Estimates from a network trained on simulations for possibly hypothetical materials (not calculations):

With ML-r2SCAN+D3, we obtain for a-Ge₁₄Si₁₂Te₆₆Se₈ (at.%) (remark: a learned potential made the glass) a formation energy of 0.01 eV/atom.